Predictions of a model fitted to DFT for real and hypothetical materials (not simulated directly).

| formula | symmetry | theory | remark | result |
|---|---|---|---|---|
| Sr6ZrO8 | Fm-3m | ML-HSE06 | - | electronic permittivity 3.22 |
| SrSnO3/NaSbO3 on LSAT(001) | - | an ML model of a dielectric-dependent hybrid + spin-orbit coupling | this method failed a lab check | hole barrier from the first layer into the second 0.27 eV |